ML-RPBE gives the (001) surface of In2Zn in I4/mmm an adsorption energy of H by RPBE of 0.61 eV.

an ML model of the study of adsorption in HSE06+D4 (starting from r2SCAN's structures) predicts that the (0001) surface of AsCNb2 in P63/mmc, hexagonal has an adsorption energy of O by HSE06+D4 of -1.40 eV.

an ML model of the study of adsorption in HSE06+D4 (starting from r2SCAN's structures) predicts that the (011) surface of Ir2Te2Y7 in Imm2, orthorhombic has an adsorption energy of S by HSE06+D4 of -3.74 eV.

ML-DFT (r2SCAN) predicts that the (110) surface of GaBe in Pm-3m has an adsorption energy of O by r2SCAN of -1.28 eV.

ML-DFT (r2SCAN) predicts that the (010) surface of Nb2Ni2O7 in P21/c, monoclinic has an adsorption energy of F by r2SCAN of 0.90 eV.

ML-RPBE gives the (102) surface of BaCd4Na2 in I4/mmm, tetragonal an adsorption energy of C by RPBE of 3.93 eV.

an ML model of the study of adsorption in HSE06+D4 (starting from r2SCAN's structures) predicts that the (11-20) surface of La3N2 in R-3m, rhombohedral has an adsorption energy of OH by HSE06+D4 of -2.62 eV.

ML-RPBE predicts that the (112) surface of Ni2Pr2Sn in Immm, orthorhombic has an adsorption energy of H by RPBE of -0.62 eV.

ML-RPBE gives the (001) surface of InNaSi2Te5 in P-1, triclinic an adsorption energy of C by RPBE of 4.49 eV.

ML-DFT (r2SCAN) predicts that the (013) surface of C15H13MnN2O4 in P-1, triclinic has an adsorption energy of NH3 by r2SCAN of -0.82 eV.

ML-RPBE gives the (010) surface of Co4Pt in Cmcm an adsorption energy of N by RPBE of 0.12 eV.

ML-DFT (r2SCAN) gives the (01-12) surface of CoLiO3 in R3c, rhombohedral an adsorption energy of NH2 by r2SCAN of -0.28 eV.

ML-RPBE predicts that the (110) surface of Ir6Na4O19 in I23, cubic has an adsorption energy of S by RPBE of -0.73 eV.

ML-RPBE gives the (01-11) surface of AgAu2CaGa2 in P-3m1, trigonal an adsorption energy of OH by RPBE of -0.81 eV.

an ML model of the study of adsorption in HSE06 (starting from r2SCAN's structures) gives the (01-12) surface of La5Rh3 in R3m, rhombohedral an adsorption energy of H by HSE06 of -0.83 eV.

an ML model of the study of adsorption in HSE06 (starting from r2SCAN's structures) predicts that the (100) surface of Al5Si2Y4 in P2/m, monoclinic has an adsorption energy of N by HSE06 of -1.57 eV.